Properties predicted by machine learning for known or invented materials (not first-principles results).

We ran ML-DFT-r2SCAN on a-Ge$_{0.67}$Na$_{0.14}$Ca$_{0.1}$Zr$_{0.09}$O$_{x}$ (remark: a learned potential made the glass) and found that its zero-frequency dielectric constant is 9.0.